README: all listed values are machine-learned estimates of what the stated method would give and should not be cited as calculations or measurements. Some random noise has been added.

What does ML-r2SCAN give for the best-site segregation energy of an interface between Cr3Si (A15) and SiGe(110) containing the H_i defect (remark: an idealized interface)? -1.2 eV.
Method: ML-HSE06; property: defect-pair binding energy (all species neutral, positive for attraction); structure: the Br_Si substitutional defect and the F-on-Si substitution in adjacent positions in the SiGe lattice; value: about 2.1 eV.
Here the pair stabilization energy (energy saved by combining two neutral defects into a neutral complex) for the first-neighbour pair formed by Sr substituting for Ge and the Y_Ge substitutional defect in SiGe is given by ML-HSE06 as 1.2 eV.
The predicted pair binding strength (energy by which the neutral pair lies below its separate neutral constituents) for Si occupying one P site directly beside one Sb atom in place of a host P atom in zinc-blende GaP, using ML-HSE06, is 0.3 eV.
We consider Zr on the Ga sublattice directly beside Ca substituting for Ga in GaP (F-43m), for which the ML-HSE06 neutral-pair binding energy is 1.8 eV.
Evaluating the relaxed separation work (lower of the values for leaving the impurity on the film or on the substrate) for Ca(001) in contact with Ga2O3(100) (β-gallia structure) across an interface containing 10.2 atoms/nm² of N (remark: this method failed a lab check: a work of adhesion's change between two substrates) with ML-r2SCAN+rVV10 gives 1.09 J/m².
